# Estimates from a network trained on simulations for known or invented materials (not simulated directly)

## monolayer HfS2 on Ni(100)
ML-r2SCAN+rVV10 results
W_ad (unrelaxed): 1.76 J/m2

## LuBa7Sb3O16 (P-3c1, No. 165)
ML-HSE results
predicted E_g: 4.92 eV

## ZrLi4S4 (C2/m, No. 12)
ML-r2SCAN and PBEsol+U results
static dielectric constant: 26.6

## BiHf4SbAs2 (P-6m2, No. 187)
ML-GGA-PBEsol results
elastic shear modulus: 63 GPa

## junction between InAlP (18.75% In) and SiSn (28.125% Sn) grown on GaAs(110)
ML-HSE06 with spin–orbit coupling results
remark: this method failed a lab check
valence band offset (In0.1875Al0.8125P relative to Si0.71875Sn0.28125): -1.20 eV

## Sc4TeS2 (Cmcm, No. 63), (130) slab
ML-r²SCAN results
WF: 3.07 eV

## cesium beryllium phosphate (Pna21, No. 33)
ML-r²SCAN results
electron band mass: 0.50 m_e

## IrFe3 (P63/mmc, No. 194), (0001) slab
ML-RPBE results
RPBE adsorption energy of H: -0.55 eV